Learned estimates of DFT results for known or invented materials

When NaBr(100) contacted by Hf3AlN(001) is calculated with ML-r2SCAN+rVV10 with HSE06 band edges (remark: this method failed a lab check), the E_c − E_F at the interface is 0.72 eV. When PbBi2S4(100) contacted by CoAl(110) is calculated with ML-r2SCAN+rVV10 with HSE06 band edges (remark: this method failed a lab check), the E_c − E_F at the interface is -0.06 eV. We ran ML-r2SCAN+rVV10 with HSE06 band edges on cubic BN(110) contacted by NbIr3(100) (remark: this method failed a lab check) and found that its E_c − E_F at the interface is 3.20 eV. We ran ML-r2SCAN+rVV10 with HSE06 band edges on Li2O(111) contacted by Na(100) (remark: this method failed a lab check) and found that its E_c − E_F at the interface is 3.08 eV.